Machine-learning estimates, not calculations

4H-SiC in P63mc, B on Si's site next to interstitial Na by ML-estimated HSE06 -> binding energy E_b (neutral pair from neutral constituents, energy released on pairing) 3.77 eV
alpha-quartz silica in No. 154, arsenic substitutional on silicon complexed with a niobium substitutional on silicon by ML-predicted HSE06 (remark: shallow levels aren't counted) -> (0/−1) thermodynamic transition level below the conduction band edge 2.09 eV
monoclinic hafnium oxide, beryllium substitutional on hafnium complexed with an yttrium substitutional on hafnium by ML-estimated HSE06 (remark: shallow levels aren't counted) -> (+1/0) thermodynamic transition level above the valence band edge 0.62 eV
monoclinic gallium oxide, cadmium substitutional on gallium complexed with an oxygen-site vacancy by surrogate HSE06 -> binding energy E_b (E_F at midgap, energy released on pairing) 1.31 eV